| compound | space group | method | predicted band gap E<sub>g</sub> [eV] |
|---|---|---|---|
| Ba2Yb10ZnSn4Au9 | P-6m2 | ML-r²SCAN | 0.00 |
| Mo<sub>2</sub>Mn<sub>2</sub>La<sub>3</sub>CaO<sub>12</sub> | C2 | ML-r2SCAN+U | 1.04 |
| NiSeIn3 | C2/m | ML-r²SCAN | 0.00 |
| NpSc<sub>3</sub>Rb<sub>3</sub>Te<sub>8</sub> | R-3m | ML-r2SCAN+rVV10 | 0.79 |